Estimates for ideal, clean interfaces

{"compound": "Pm-3m YbIn(110) on P4/mmm PdHg(110)", "method": "estimated r2SCAN+rVV10", "work of separation W_sep [J/m^2]": 2.15}
{"compound": "Fm-3m NaI(100) on F-43m LuNiSb(100)", "method": "estimated r2SCAN+rVV10", "work of separation W_sep [J/m^2]": 0.95}
{"compound": "P21/c NdPO4(001) on Fm-3m Rb2PtCl6(110)", "method": "estimated r2SCAN+rVV10", "work of separation W_sep [J/m^2]": 0.25}
{"compound": "orthorhombic Ag3Sn(100)/cubic NiMnSb(110) stack", "method": "estimated r2SCAN+rVV10", "work of separation W_sep [J/m^2]": 1.78}
{"compound": "Fd-3m YIr2(110) on Fm-3m Pd(110)", "method": "estimated r2SCAN+rVV10", "work of separation W_sep [J/m^2]": 4.81}
{"compound": "cubic CaS(100)/rhombohedral La4Ti3O12(10-14) stack", "method": "estimated r2SCAN+rVV10", "work of separation W_sep [J/m^2]": 0.73}
{"compound": "orthorhombic Nb3B4(001)/tetragonal TiGa3(112) stack", "method": "estimated r2SCAN+rVV10", "work of separation W_sep [J/m^2]": 3.71}
{"compound": "rhombohedral Ni3Se2(10-11)/PuBr3-type DyCl3(001) stack", "method": "estimated r2SCAN+rVV10", "remark": "this method failed a lab check: work of separation", "work of separation W_sep [J/m^2]": 0.38}
{"compound": "tetragonal TaP(001)/trigonal SrMg2Bi2(10-11) stack", "method": "estimated r2SCAN+rVV10", "remark": "this method failed a lab check: work of separation", "work of separation W_sep [J/m^2]": 1.98}
{"compound": "Ce(111) on a rock salt-type TaN(001) substrate", "method": "estimated r2SCAN+rVV10", "remark": "this method has passed no lab check, and failed one on pairs that react", "work of separation W_sep [J/m^2]": 2.66}
{"compound": "bct Pa(110)/α-Ga(001) stack", "method": "estimated r2SCAN+rVV10", "work of separation W_sep [J/m^2]": 2.79}
{"compound": "pyrite-type PdAs2(100)/tetragonal CrO2(110) stack", "method": "estimated r2SCAN+rVV10", "work of separation W_sep [J/m^2]": 1.45}
{"compound": "Pm-3m MgAg(110) on C2/c SrAl4O7(001)", "method": "estimated r2SCAN+rVV10", "remark": "this method failed a lab check: work of separation", "work of separation W_sep [J/m^2]": 1.41}
{"compound": "P213 RhSi(110) on Pm-3m ThRh3(110)", "method": "estimated r2SCAN+rVV10", "work of separation W_sep [J/m^2]": 4.21}
{"compound": "TiO2(100) (P4_2/mnm)/cubic CsHgF3(100) stack", "method": "estimated r2SCAN+rVV10", "work of separation W_sep [J/m^2]": 0.93}
{"compound": "rhombohedral SrCN2(01-12)/trigonal Ac2O3(0001) stack", "method": "estimated r2SCAN+rVV10", "work of separation W_sep [J/m^2]": 0.97}
{"compound": "orthorhombic CaCl2(110)/hexagonal GaS(0001) stack", "method": "estimated r2SCAN+rVV10", "work of separation W_sep [J/m^2]": 0.16}
{"compound": "monoclinic ZnSiO3(100)/rhombohedral InSe(0001) stack", "method": "estimated r2SCAN+rVV10", "work of separation W_sep [J/m^2]": 0.41}
{"compound": "La(001) on a Ni2Si(101) substrate", "method": "estimated r2SCAN+rVV10", "remark": "this method has passed no lab check, and failed one on pairs that react", "work of separation W_sep [J/m^2]": 3.18}
{"compound": "Ru(0001) on a WC-terminated W2C(110) substrate", "method": "estimated r2SCAN+rVV10", "remark": "this method has passed no lab check, and failed one on pairs that react", "work of separation W_sep [J/m^2]": 4.85}
{"compound": "Al(111) on a Ta-terminated tungsten carbide-type TaN(0001) substrate", "method": "estimated r2SCAN+rVV10", "remark": "this method has passed no lab check, and failed one on pairs that react", "work of separation W_sep [J/m^2]": 4.42}
{"compound": "monoclinic Li3TaO4(001)/stannite Cu2CdGeTe4(001) stack", "method": "estimated r2SCAN+rVV10", "work of separation W_sep [J/m^2]": 0.61}
{"compound": "fcc Au(100)/tetragonal FePt(100) stack", "method": "estimated r2SCAN+rVV10", "work of separation W_sep [J/m^2]": 3.52}
{"compound": "tetragonal Nb4O5(100)/orthorhombic ZrTe5(021) stack", "method": "estimated r2SCAN+rVV10", "work of separation W_sep [J/m^2]": 1.63}